Estimates from a network trained on simulations for real and hypothetical materials (not first-principles results)

We ran ML-r²SCAN+rVV10 on a Hg₃CdS₄(21-30) slab (space group P6₃mc) and found that its γ_surf is 0.36 J m-2. When ZrMnO₃ (space group P6₃cm) is calculated with ML-r²SCAN+U, the shear modulus μ is 64 GPa.